Estimated by a model fitted to DFT

With ML-hybrid DFT (HSE06), we obtain for B on Si's site next to N on Si's site in 3C-SiC (F-43m) an Eb (energy released on pairing) for (B_Si-N_Si)^{+} formed from B_Si^{0} + N_Si^{+} of 0.42 eV.